Formula  Symmetry  Method  Remark  Predicted band-gap energy [eV]
ErY2CuO6 (erbium yttrium copper oxide)  P1, #1  ML-r2SCAN  4f levels left out  0.91
intermetallic Sc4Pd15Bi  P4/mmm, #123  ML-r2SCAN  -  0.00